LaAu2InBi (Immm)
functional: ML-DFT (r2SCAN)
rigidity modulus: 23 GPa

orthorhombic Li2 Mg2 Mn1 Ni5 O13 V1 (Cmm2)
functional: ML-r2SCAN+U
rigidity modulus: 92 GPa

trigonal K1 P28 S8 (P31m)
functional: ML-r2SCAN+rVV10
rigidity modulus: 14 GPa

rhombohedral Au3 P4 Sc2 (R-3m)
functional: ML-DFT (r2SCAN)
rigidity modulus: 31 GPa

tetragonal Au1 P1 Pd1 Rh2 (P4/nmm)
functional: ML-DFT (r2SCAN)
rigidity modulus: 50 GPa

C12H14N2O6P2Zn (P-1)
functional: ML-r2SCAN+rVV10
rigidity modulus: 10 GPa

tetragonal Al6 Ta1 Zr1 (P4/mmm)
functional: ML-DFT (r2SCAN)
rigidity modulus: 107 GPa

monoclinic Bi4 Br4 Cd3 O8 Pb1 (P2_1/c)
functional: ML-r2SCAN+rVV10
rigidity modulus: 20 GPa

trigonal Ca4 Co3 In5 (P3m1)
functional: ML-DFT (PBEsol)
rigidity modulus: 29 GPa

In5Pt6Cd (Immm)
functional: ML-DFT (r2SCAN)
rigidity modulus: 41 GPa

Mg15Sc18Ge7B2Rh9 (I-42m)
functional: ML-DFT (r2SCAN)
rigidity modulus: 45 GPa

cubic Ag1 Au2 Gd2 Zn1 Zr1 (F-43m)
functional: ML-DFT (r2SCAN)
rigidity modulus: 23 GPa

orthorhombic Al1 Ca1 Ir1 Sn1 (Cmc2_1)
functional: ML-DFT (r2SCAN)
rigidity modulus: 43 GPa

orthorhombic Ca1 I3 In1 (Cmcm)
functional: ML-DFT (r2SCAN)
rigidity modulus: 7 GPa

rhombohedral As5 S4 Te6 Zn15 (R3m)
functional: ML-r2SCAN+rVV10
rigidity modulus: 24 GPa

cubic Hf1 N3 Ti4 V1 (Pm-3m)
functional: ML-r2SCAN+rVV10
rigidity modulus: 123 GPa

orthorhombic Mg1 Os1 Se4 (Pna2_1)
functional: ML-DFT (r2SCAN)
rigidity modulus: 56 GPa

hexagonal In1 Nb6 S8 (P-6)
functional: ML-DFT (r2SCAN)
rigidity modulus: 61 GPa

tetragonal Cu1 In5 W4 (P4/mmm)
functional: ML-DFT (r2SCAN)
rigidity modulus: 57 GPa

TmFe3Si2 (P6/mmm)
functional: ML-DFT (r2SCAN)
rigidity modulus: 100 GPa

tetragonal Cu1 I4 Rb3 Si2 Te2 (I4_122)
functional: ML-r2SCAN+rVV10
rigidity modulus: 8 GPa

cubic Au1 Nb1 Pt1 Ta1 (Pm-3m)
functional: ML-DFT (r2SCAN)
rigidity modulus: 86 GPa

Sc16Co7Cu8PtC8 (P4/mmm)
functional: ML-DFT (r2SCAN)
rigidity modulus: 70 GPa

Cd4CuO5 (R3m)
functional: ML-r2SCAN+rVV10
rigidity modulus: 18 GPa